Estimates for ideal, clean interfaces

compound  theory  remark  work of separation [J m⁻²]
Fm-3m KCl(100) on I4/m CsAgO(110)  ML-predicted r2SCAN+rVV10  -  0.3
Lu2Ti2O7(110) [Fd-3m] covered by TaSe3(001) [P21/m]  ML-predicted r2SCAN+rVV10  this method failed a lab check: work of separation  0.4
PbS(110) [Fm-3m] covered by VN(100) [Fm-3m]  ML-predicted r2SCAN+rVV10  this method failed a lab check: work of separation  0.9
NaI(100) [Fm-3m] covered by Ta3Al2C(100) [P4132]  ML-predicted r2SCAN+rVV10  this method failed a lab check: work of separation  0.7
CoSi2(111) [Fm-3m] covered by VIr3(100) [Pm-3m]  ML-predicted r2SCAN+rVV10  -  4.8
Ce(111) on Ta2C(01−12) (anti-CdI2 structure)  ML-predicted r2SCAN+rVV10  this method has passed no lab check, and failed one on pairs that react  3.3
NiAl(110) coating on trigonal boria-type B2O3(01−11)  ML-predicted r2SCAN+rVV10  this method failed a lab check: a work of adhesion's change between two substrates  0.5
P63/mmc Os(0001) on P63/mmc MnAs(10-10)  ML-predicted r2SCAN+rVV10  -  3
P63/mcm Zr5Ge3(10-10) on P63/mmc Nb2GaC(0001)  ML-predicted r2SCAN+rVV10  -  4.3
Zr3Si(110) [P42/n] covered by B13C2(01-12) [R-3m]  ML-predicted r2SCAN+rVV10  -  5
Im-3m K(100) on Pna21 MgGeN2(010)  ML-predicted r2SCAN+rVV10  this method failed a lab check: work of separation  0.6
Sc(0001) coating on Mn5Si3-type Ti5Si3(10−10)  ML-predicted r2SCAN+rVV10  this method has passed no lab check, and failed one on pairs that react  3.3
Ti5Si4(100) [P41212] covered by Lu(0001) [P63/mmc]  ML-predicted r2SCAN+rVV10  -  3.3
Cu(111) coating on rhenium diboride-type ReB2(10−10)  ML-predicted r2SCAN+rVV10  this method has passed no lab check, and failed one on pairs that react  3.9
Fm-3m Cu(110) on P-31m CaSb2O6(10-11)  ML-predicted r2SCAN+rVV10  this method failed a lab check: work of separation  1.5
Fm-3m Rb2SnCl6(110) on Cmcm InI(010)  ML-predicted r2SCAN+rVV10  -  0.2
P4/mmm TiAl(001) on P63/mmc Dy(10-10)  ML-predicted r2SCAN+rVV10  -  2.9
HfS2(0001) [P-3m1] covered by Re(10-11) [P63/mmc]  ML-predicted r2SCAN+rVV10  this method failed a lab check: work of separation  1.3
Si(110) [Fd-3m] covered by KNbO3(100) [Amm2]  ML-predicted r2SCAN+rVV10  -  0.9
Ba3SnO(110) [Pm-3m] covered by InTe(110) [Fm-3m]  ML-predicted r2SCAN+rVV10  -  1.2
Pt(110) [Fm-3m] covered by Rh2P(111) [Fm-3m]  ML-predicted r2SCAN+rVV10  -  3.3
In(101) coating on rock salt-type BaO(110)  ML-predicted r2SCAN+rVV10  this method failed a lab check: a work of adhesion's change between two substrates  1
SnF4(001) [I4/mmm] covered by Ag(111) [Fm-3m]  ML-predicted r2SCAN+rVV10  this method failed a lab check: work of separation  0.4
CuInO2(01-12) [R-3m] covered by Ag(100) [Fm-3m]  ML-predicted r2SCAN+rVV10  this method failed a lab check: work of separation  1.2
P63mc BeO(0001)A on C2/c CaGa4O7(100)  ML-predicted r2SCAN+rVV10  -  2.3
P4/nmm WO3(001) on C2221 BaNb2O6(001)  ML-predicted r2SCAN+rVV10  -  0.4
HfO2(001) [P42/nmc] covered by TiSi2(010) [Cmcm]  ML-predicted r2SCAN+rVV10  this method failed a lab check: work of separation  2.3
KNO3(11-20) [R3m] covered by SrHg(110) [Pm-3m]  ML-predicted r2SCAN+rVV10  this method failed a lab check: work of separation  0.7
Fm-3m DyH2(111) on Pm-3m NbIr3(111)  ML-predicted r2SCAN+rVV10  -  3.1
HoAuSn(110) [F-43m] covered by NdPt2(111) [Fd-3m]  ML-predicted r2SCAN+rVV10  this method failed a lab check: work of separation  2.7
InSe(0001) [R3m] covered by SrMg2N2(10-11) [P-3m1]  ML-predicted r2SCAN+rVV10  -  0.4
TiB2(10-12) [P6/mmm] covered by LaBi(100) [Fm-3m]  ML-predicted r2SCAN+rVV10  -  1.9